# Estimates from a network trained on simulations for known or invented materials

| Crystal | Method | Mass density ρ$_m$ [g/cm³] |
|---|---|---|
| gallium-silicon-sulfur glass (16 at.% Ga, 31 at.% Si and 53 at.% S) | an ML model of a learned potential | 2.40 |
| Al$_{24.5}$Ta$_{7.9}$Si$_{3.6}$O$_{63.9}$ glass | an ML model of a learned potential | 4.21 |
| amorphous Mg49Ta33Sb18 oxide | an ML model of a learned potential | 5.30 |
| Si$_{26.3}$Y$_{12.9}$O$_{38.3}$N$_{22.5}$ glass | an ML model of a learned potential | 3.62 |
| gallium-silicon-selenium glass (24 at.% Ga, 8 at.% Si and 68 at.% Se) | an ML model of a learned potential | 4.14 |
| Lu$_{16.9}$La$_{14.1}$Sc$_{4.7}$Si$_{3.5}$O$_{60.7}$ glass | an ML model of a learned potential | 5.44 |
| amorphous Si54Sr25La21 oxide | an ML model of a learned potential | 3.86 |
| Al$_{24.4}$Si$_{12.6}$Ti$_2$Sc$_{1.6}$O$_{41.6}$N$_{17.8}$ glass | an ML model of a learned potential | 2.92 |